Estimates, from a fitted model

Columns: ML-estimated phononic thermal conductivity [W/(m K)]; ML-estimated bulk modulus B [GPa]; ML-estimated thermal conductivity κ [W m⁻¹ K⁻¹]; ML-estimated enthalpy of formation [eV per atom]
Mn0.792Ni2.01SbPt0.088 is 2.0 127 15.0 -0.27
NdMg₂Bi₂ is 4.6 42.2 3.75 -0.65
Si₀.₈Zr₀.₂S₂ is 3.0 20.1 2.86 -0.96
VNiS3 is 4.6 63 2.42 -0.79
Nb0.85Co0.99Ni0.01Sb is 4.3 150 7.2 -0.35
SbGeSe₃ is 1.1 35.5 1.03 -0.29
BaO₂Bi₂ is 1.7 48.3 10.8 -1.64
MgTi(RhSb)2 is 2.8 121 7.8 -0.69
Y2SbAs is 7.5 69 6.4 -1.48
TmAg₂Sn is 1.9 83 29.3 -0.45
CePtIn₃.₇₁Zn₀.₂₉ is 1.8 80 18.6 -0.63
Sr₅Ga₂Sb₆ is 1.0 40.0 1.09 -0.90
Ho₄PtAu is 2.1 81 3.38 -0.83
BaAg2Te2 is 0.50 39.2 0.465 -0.88
OsGa2.85Al0.15 is 3.3 123 4.30 -0.29
InSnTe₃ is 0.76 29.2 0.56 -0.28